{"formula": "HfSn2Ag4", "sg": "C2/m", "xc": "ML-r²SCAN", "interband ε2 (1 eV)": 35.4}